# Properties predicted by machine learning for real and hypothetical materials

With ML-DFT (r2SCAN), we obtain for a dilute Sn dopant in In [I-43m] a heat of solution from its element of 0.4 eV.
Calculations on As7Hf2SbSc14Sn7 [P6_3mc] with ML-r²SCAN, quasi-harmonic to first order yield a mean linear thermal expansion at 300 K by r2SCAN of 11 10⁻⁶/K.